Surrogate-model predictions

Within estimated HSE06, the Fe_i defect immediately neighbouring one Mo atom in place of a host Hf atom in monoclinic HfO2 (remark: shallow levels aren't counted) is found to have a transition level below conduction band (+2/+1) of 2.69 eV.
A single Re atom replacing Si paired with F on the C sublattice at nearest-neighbour distance in 4H-SiC in P63mc was studied in estimated HSE06, where its complex binding energy with E_F at mid-gap equals 1.4 eV.